| formula | space group | case | method | remark | result |
|---|---|---|---|---|---|
| monoclinic NbHfBi3O9 | P2_1 | - | ML-r²SCAN | - | average lattice thermal conductivity κL at 300 K without isotope scattering (Boltzmann transport equation, r2SCAN) 1.3 W m⁻¹ K⁻¹ |
| 3C-SiC (001)/IrGa interface | - | - | ML-r2SCAN with HSE06 band edges | this method failed a lab check | electron injection barrier 0.7 eV |
| monoclinic MoO2 (100)/hexagonal InN (0001)A interface | - | - | ML-r2SCAN+rVV10 | this method failed a lab check | ideal work of separation (W_sep) 2.1 J/m² |
| amorphous Ge89As11 | - | - | ML-r2SCAN+D3 | a learned potential made the glass | formation energy -0.1 eV per atom |
| tetragonal P4O7S | P-4m2 | - | ML-r²SCAN | - | average linear thermal expansivity at T = 300 K 21 ×10⁻⁶ K⁻¹ |
| orthorhombic Zn5IrLa6 | Cmmm | (010) surface | ML-r²SCAN | - | vacuum work function 3.0 eV |
| H in Pt at 550 K | - | - | ML-r²SCAN | - | grain boundary segregation free energy -0.1 eV |
| cubic Re4PbO12 | Im-3m | - | ML-r2SCAN+U | - | K0 248 GPa |
| Cs2KEu2BiMo2O12 | P-1 | at 300 K | ML-r²SCAN | - | lattice thermal conductivity κ_pure of isotopically pure material 0.9 W m⁻¹ K⁻¹ |
| Ca (111)–rock salt-type KCl (001) interface | - | - | ML-r2SCAN+rVV10 with HSE06 band edges | - | electron injection barrier 1.1 eV |
| cubic SnZrFe2 | Fm-3m | - | ML-r²SCAN | - | formation energy per atom -0.1 eV per atom |
| a-SiO2/a-HfO2 heterostructure with a ternary oxide interlayer of 50 cation% Ag and 50 cation% Ge | - | - | ML-r²SCAN | a learned potential made the glass; this method failed a lab check; the HfO2 is largely crystalline | Vt shift -0.71 V |
| cubic NbCa6N8 | Fm-3m | - | ML-PBEsol+U | without LO-TO splitting | highest-frequency Γ mode without LO–TO splitting 1100 cm-1 |
| tetragonal Sr8GeBi5 | I-4 | (100) surface | ML-r2SCAN+rVV10 | - | E_surf 0.6 J/m² |
| amorphous B0.71Si0.29O0.74N0.6 | - | - | ML-r2SCAN+rVV10 | a learned potential made the glass | mass density ρm 2.1 g/cm^3 |
| orthorhombic RaCuCO3F2 | Pbcm | neutral vacant Cu site (VCu), Cu-rich conditions | ML-r²SCAN | - | formation enthalpy 2.9 eV |